Compound & Space group & Case & Method & Remark & Result \\
\hline
Tl2TcClF5 & I4mm & - & ML-r²SCAN & - & shear modulus 10.3 GPa \\
Lu6BaSnO12 & R-3 & - & ML-HSE & - & formation energy from the elements -3.30 eV atom⁻¹ \\
Ti2Mo9Tc & P-3m1 & neutral Ti vacancy, Ti-rich & ML-r²SCAN & - & E$_f$ 3.73 eV \\
PbS (110)/LaScO$_3$ (001) & - & - & ML-r²SCAN+rVV10 with HSE06 band edges & - & valence band discontinuity ΔE$_v$ (positive if higher in PbS) 2.21 eV \\
Sr$_{16}$Mg$_8$InAg$_4$Au$_4$ & P-3m1 & - & ML-GGA-PBEsol & - & B$_0$ 27.0 GPa \\
NbNi$_3$ contact to GaN (000-1) & - & - & ML-r²SCAN & - & γ$_{int}$ 1.93 J m-2 \\
InVO$_4$ & P2/c & (111)-oriented surface & an ML model of the study of adsorption in HSE06+D4 (starting from r²SCAN's structures) & - & ΔE_H* (HSE06+D4) -1.40 eV \\
a-Si-La-O-N (cation ratio Si:La = 68:32, N/(N+O) = 0.38) & - & - & ML-r²SCAN & a learned potential made the glass & per-atom formation energy -2.44 eV atom⁻¹ \\
In0.1875Ga0.8125As0.625Sb0.375/Al0.75Ga0.25P on InP(001) & - & - & ML-HSE06 + spin-orbit coupling & this method failed a lab check & valence band discontinuity ΔE$_v$ (positive if higher in In$_{0.1875}$Ga$_{0.8125}$As$_{0.625}$Sb$_{0.375}$) 0.86 eV \\
hexagonal YSi$_2$ (10-11) contact to ZnSiN$_2$ (010) & - & - & ML-r²SCAN+rVV10 with HSE06 band edges & this method failed a lab check & φ$_{Bn}$ 2.12 eV \\
TaIr3 on c-BN(110) & - & - & ML-r²SCAN & - & γ$_{int}$ 4.29 J m-2 \\
Sc$_6$GaP$_2$ & Immm & point defect V$_{Ga}$[0], Ga-rich limit & ML-r²SCAN & - & E$_f$ 2.95 eV \\
K3SnTe3 & C2/m & - & ML-HSE & - & ε$_∞$ 4.92 \\
NbAgPt2 & P4/mmm & - & ML-r²SCAN & - & B$_0$ 202 GPa \\
amorphous S82Ta18 oxide & - & - & ML-r²SCAN & a learned potential made the glass & per-atom formation energy -2.13 eV atom⁻¹ \\
Ti$_2$In & P4$_2$/mnm & point defect V$_{In}$[0], In-rich limit & ML-r²SCAN & - & E$_f$ 2.95 eV \\
a-Si–As–Te–Se (16 at.% Si, 7 at.% As, 47 at.% Te and 30 at.% Se) & - & - & ML-r²SCAN+D3 & a learned potential made the glass & per-atom formation energy -0.07 eV atom⁻¹ \\
BaAl$_3$(BO$_3$)$_4$ & P1 & - & ML-r²SCAN & - & conduction-band effective mass 9.2 m₀ \\
CaMgMnO4 & Pmc21 & - & ML-r²SCAN+U and HSE06 & - & static k value 17.0 \\
Ra11Ta4O21 & P-3c1 & - & ML-r²SCAN+U & - & B$_0$ 85 GPa \\
Ti$_5$Nb & Pmmm & - & ML-r²SCAN & - & electron-phonon resistivity at 300 K 96 μΩ·cm \\
Li$_3$La$_4$TlS$_6$ & R-3m & (0001)-oriented surface & ML-r²SCAN+rVV10 & - & electron work function 3.07 eV \\
ZnSi$_{18}$Ge$_{14}$ & Cmmm & point defect V$_{Zn}$ & ML-HSE & further charges may be stable & ε(0/-) − E$_v$ 0.13 eV \\
ordered Zn$_{1.5}$Cd$_{0.5}$InOF$_5$ & P2$_1$ & - & ML-r²SCAN+rVV10 and HSE06 & - & ε$_∞$ 2.72 \\